Neural-network predictions for known or invented materials:

crystal; space group; case; theory; remark; result
NiGe on top of GaN(101̄0); -; -; ML-r²SCAN; -; γ_int 1.71 J m-2
Ag(111) on TaB(101) (CrB structure); -; -; ML-r2SCAN+rVV10; this method failed a lab check; work of separation 2.48 J m-2
amorphous (La₂O₃)₀.₅₅₇(B₂O₃)₀.₁₈₃(GeO₂)₀.₂₆₁; -; -; ML-r2SCAN with HSE06's shift; "a learned potential made the glass; this method failed a lab check"; estimated optical band gap (Tauc) 5.44 eV
ordered inverse spinel magnesium orthostannate; P4₁22; interstitial Mg diffusion, ion charge: 2, path: the easiest; ML-r2SCAN on a learned potential's paths; -; diffusion energy barrier 0.59 eV
C(110) (Fd3̄m) with a KMgH₃(110) (Pm3̄m) overlayer; -; -; ML-r2SCAN+rVV10; this method failed a lab check; work of separation 2.17 J m-2
orthorhombic Ca₂LaMgIn₃Rh₇; Amm2; -; ML-r2SCAN, quasi-harmonic to first order; -; average linear CTE at 300 K (r2SCAN) 11.3 10⁻⁶/K
Ta3In3Cu15SiNi6; I4/mcm; -; ML-r²SCAN; -; estimated energy band gap 0.00 eV
β-Al₁.₂₅In₀.₂₅Ga₀.₅O₃/β-AlₓIn₁₋ₓGaO₃ (x = 0.75) interface, pseudomorphic on β-Al₁.₂₅Ga₀.₇₅O₃(001); -; -; an ML model of a dielectric-dependent hybrid+SOC; this method failed a lab check; VBO (β-Al₁.₂₅In₀.₂₅Ga₀.₅O₃ relative to β-Al₀.₇₅In₀.₂₅GaO₃) -0.19 eV
amorphous Si₀.₅₆Al₀.₃₇La₀.₀₇O₁.₄₁N₀.₂₅; -; -; ML-r²SCAN; a learned potential made the glass; estimated bandgap with tail states 3.56 eV
Li4Ti6V2Pd9F3; Pmm2; -; ML-GGA-PBEsol; -; incompressibility 126 GPa
Ni in Ta at 750 K; -; -; ML-r²SCAN; -; GB segregation free energy -1.31 eV
β-(AlₓGa₁₋ₓ)₂O₃ (x = 0.375)/β-(AlₓGa₁₋ₓ)₂O₃ (x = 0.625) interface, pseudomorphic on β-AlGaO₃(010); -; -; an ML model of a dielectric-dependent hybrid+SOC; this method failed a lab check; CBO (β-Al₁.₂₅Ga₀.₇₅O₃ relative to β-Al₀.₇₅Ga₁.₂₅O₃) 0.55 eV
monoclinic Cs₂SiTe₂S; C2/m; -; ML-r2SCAN+rVV10; -; incompressibility 12.9 GPa
monoclinic C₆H₈KNO₄; C2/c; -; ML-r2SCAN+rVV10; -; effective mass of electrons 7.0 m_e
AuIn₂(111)/PtSe₂ monolayer contact; -; -; ML-r2SCAN+rVV10; -; ideal work of separation (unrelaxed) 0.58 J m-2
Ba₃P₂O₈(0001) (R3̄m) with a Cr₃C(010) (Pnma) overlayer; -; -; ML-r2SCAN+rVV10; this method failed a lab check; work of separation 0.96 J m-2